Properties predicted by machine learning for known or invented materials (not simulated directly):

LiRu₂Ir₂Pd (space group P-1) was studied in ML-r2SCAN, where its bulk resistivity at room temperature equals 23.5 μΩ cm.
Y₃Zr₃S₅N (space group C2/m) was studied in ML-r2SCAN, where its bulk resistivity at room temperature equals 78 μΩ cm.
Within ML-r2SCAN, Lu₅In₄ (space group Cmce) is found to have a bulk resistivity at room temperature of 50 μΩ cm.
Within ML-r2SCAN, HfNiAu (space group I4mm) is found to have a bulk resistivity at room temperature of 13.1 μΩ cm.
La5Ge4 (space group Pnma) was studied in ML-PBEsol, where its bulk resistivity at room temperature equals 318 μΩ cm.
Within ML-r2SCAN, Mn₄Zn₃Ga₂ (space group P4/mmm) is found to have a bulk resistivity at room temperature of 26.3 μΩ cm.
ScPtGe₂ (space group Pnma) was studied in ML-r2SCAN, where its bulk resistivity at room temperature equals 53 μΩ cm.
Ni14GeSb2As3 (space group I4/mmm) was studied in ML-r2SCAN, where its bulk resistivity at room temperature equals 22.1 μΩ cm.
Within ML-r2SCAN, Nb₄Al₃V₉W₈ (space group P-3m1) is found to have a bulk resistivity at room temperature of 59 μΩ cm.
Nd₃Cu₄Fe₂Ge₂ (space group Immm) was studied in ML-PBEsol, where its bulk resistivity at room temperature equals 106 μΩ cm.
Hf3TaB4 (space group Pm) was studied in ML-r2SCAN, where its bulk resistivity at room temperature equals 20.0 μΩ cm.
MgGa₄Sn (space group P-1) was studied in ML-r2SCAN, where its bulk resistivity at room temperature equals 25.1 μΩ cm.
Ca2Al5Fe4Si7 (space group R3) was studied in ML-PBEsol, where its bulk resistivity at room temperature equals 112 μΩ cm.
La₁₂Gd₈N₁₅O₅ (space group Pm-3m) was studied in ML-r2SCAN, where its bulk resistivity at room temperature equals 37.9 μΩ cm.
Within ML-r2SCAN, Fe3Ir8 (space group C2/m) is found to have a bulk resistivity at room temperature of 42.9 μΩ cm.
Zr₅NbRh₄ (space group P4/mmm) was studied in ML-r2SCAN, where its bulk resistivity at room temperature equals 35.2 μΩ cm.